Please note that all values here are machine-learned estimates of the indicated method's results, not actual calculations or measurements. Some random noise has been added.

For the binding energy (separated minus paired, all defects neutral) for a single La atom replacing Si and one Zn atom in place of a host Si atom side by side in SiGe (F-43m), the ML-HSE06 value is 0.6 eV.
Next is one P atom in place of a host O atom and the Cr interstitial on neighbouring sites in anatase TiO2 (remark: all defects neutral), where ML-HSE06 puts the pairwise binding energy at 2.35 eV.
ML-r2SCAN | an interface holding 3/4 ML of B between Pd(111) and BeO(10-10) (wurtzite structure) (remark: not checked against measurements) | relaxed separation work (lower of the values for leaving the impurity on the film or on the substrate) | about 0.1 J/m2
For the binding energy (separated minus paired, all defects neutral) of the nearest-neighbour configuration of an interstitial O atom and the Te-on-O substitution in SnO2 (P42/mnm), ML-HSE06 yields about 2.43 eV.
The pair binding energy (energy of the isolated neutral defects minus that of the neutral pair) obtained with ML-HSE06 for Cd on the In sublattice and Sc at a site normally held by In in adjacent positions in the InP lattice is about 0.3 eV.
